According to ML-r2SCAN, Ba2Hf5Fe3 [P2/m, no. 10] has an estimated band-gap energy of 0.00 eV.

According to ML-r2SCAN+rVV10, the (01-12) surface of KBa6CaBi3Te3 [R3, no. 146] (from the bulk band edges) has an ionization energy of 3.34 eV.

At the ML-HSE06 + SOC level, the junction between GaAs0.3125P0.6875 and In0.0625Al0.9375As0.375P0.625 grown on GaAs(001) (remark: this method failed a lab check) shows a conduction band lineup (In0.0625Al0.9375As0.375P0.625 measured from GaAs0.3125P0.6875) of -0.30 eV.

At the ML-r2SCAN+rVV10 with HSE06 band edges level, Im-3m W(100) on I4mm BaSrTi2O6(110) [perovskite (100)] (remark: this method failed a lab check) shows an n-type barrier height of 0.30 eV.